Properties predicted by machine learning for real and hypothetical materials:

BaCaSn2As3P [P1], Nb on Sn's site by ML-r2SCAN+rVV10 with HSE06 band edges (remark: further charges may be stable) -> transition level above valence band (+1/0) 0.43 eV